# Values estimated by a neural network (not calculations)

When interstitial Ga in Ga3InN4 (P-43m) is calculated with ML-r2SCAN with HSE06 band edges (remark: further charges may be stable), the (0/-) CTL above the VBM is 2.57 eV.

We ran ML-DFT-HSE06 on a Mg dopant on an Al site in Ca3Al4Si6O18 (I-42d, No. 122) (remark: further charges may be stable) and found that its (0/-) CTL above the VBM is 1.18 eV.

We ran ML-r2SCAN with HSE06 band edges on Ca on Pr's site in Pr2(HPO3)3·H2O (P21/c) (remark: further charges may be stable; 4f levels left out) and found that its (0/-) CTL above the VBM is 1.63 eV.

We ran ML-r2SCAN with HSE06 band edges on a Li dopant on a Hg site in SrHg2O2Cl2 (P2_1/c, No. 14) (remark: further charges may be stable) and found that its (0/-) CTL above the VBM is 1.27 eV.

When the Te vacancy in LiGa3Al2Te2Se6 (C2, No. 5) is calculated with ML-DD-RSH-CAM (remark: further charges may be stable), the (0/-) CTL above the VBM is 2.18 eV.

We ran ML-r2SCAN with HSE06 band edges on Al on Si's site in BaSi6ON8 (Imm2) (remark: further charges may be stable) and found that its (0/-) CTL above the VBM is 0.97 eV.

When a Cl dopant on a S site in boron disulfide (P2_1/c, No. 14) is calculated with ML-DD-RSH-CAM (remark: further charges may be stable), the (0/-) CTL above the VBM is 2.24 eV.

When a Ga dopant on a Si site in cadmium silicon diphosphide (I-42d, No. 122) is calculated with ML-DD-RSH-CAM (remark: further charges may be stable), the (0/-) CTL above the VBM is 0.06 eV.

When the Se vacancy in mercuric selenide (P6_3mc, No. 186) is calculated with ML-DD-RSH-CAM (remark: further charges may be stable), the (0/-) CTL above the VBM is 0.59 eV.

When C on Bi's site in CsSnBi (Imm2) is calculated with ML-DFT-HSE06 (remark: further charges may be stable), the (0/-) CTL above the VBM is 0.62 eV.

When a Li dopant on a Ca site in Ca3AlP3 (Cmce, No. 64) is calculated with ML-r2SCAN+rVV10 with HSE06 band edges (remark: further charges may be stable), the (0/-) CTL above the VBM is 0.27 eV.

When a N dopant on a Te site in Cu2HfTe3 (C2/m, No. 12) is calculated with ML-DFT-HSE06 (remark: further charges may be stable), the (0/-) CTL above the VBM is 0.03 eV.

When Al on Si's site in SiO2 (P3121) is calculated with ML-r2SCAN with HSE06 band edges (remark: further charges may be stable), the (0/-) CTL above the VBM is 2.39 eV.

When a Sb antisite on the Ga site in Ga2InSb3 (I-4m2, No. 119) is calculated with ML-r2SCAN+rVV10 with HSE06 band edges (remark: further charges may be stable), the (0/-) CTL above the VBM is 0.85 eV.

We ran ML-r2SCAN with HSE06 band edges on Ni on Ga's site in GaAlN2 (Pmc21) (remark: further charges may be stable) and found that its (0/-) CTL above the VBM is 2.43 eV.

When a Se antisite on the Mg site in Mg3BeSe4 (I-42m, No. 121) is calculated with ML-r2SCAN with HSE06 band edges (remark: further charges may be stable), the (0/-) CTL above the VBM is 2.28 eV.

When N on O's site in CuGa2AlO4 (I-42m) is calculated with ML-DFT-HSE06 (remark: further charges may be stable), the (0/-) CTL above the VBM is 0.98 eV.

We ran ML-r2SCAN+rVV10 with HSE06 band edges on Cr on Ga's site in Sr2GaSiP (P21/m) (remark: further charges may be stable) and found that its (0/-) CTL above the VBM is 0.35 eV.

When a Ni dopant on a Mg site in magnesium tungsten oxide (P2/c, No. 13) is calculated with ML-r2SCAN with HSE06 band edges (remark: further charges may be stable), the (0/-) CTL above the VBM is 4.54 eV.

We ran ML-DFT-HSE06 on a W dopant on a Hf site in o-hafnium dioxide (Pca2_1, No. 29) (remark: further charges may be stable) and found that its (0/-) CTL above the VBM is 4.70 eV.

When the K vacancy in KGaP2S7 (C2, No. 5) is calculated with ML-DFT-HSE06 (remark: further charges may be stable), the (0/-) CTL above the VBM is 0.42 eV.

We ran ML-DFT-HSE06 on Fe on Ga's site in GaP (F-43m) (remark: further charges may be stable) and found that its (0/-) CTL above the VBM is 0.73 eV.

When the As vacancy in Mg2ZnAs2 (Ibam, No. 72) is calculated with ML-DD-RSH-CAM (remark: further charges may be stable), the (0/-) CTL above the VBM is 1.02 eV.

When a Li dopant on a Zn site in ZnGa3ON3 (P1, No. 1) is calculated with ML-DD-RSH-CAM (remark: further charges may be stable), the (0/-) CTL above the VBM is 1.19 eV.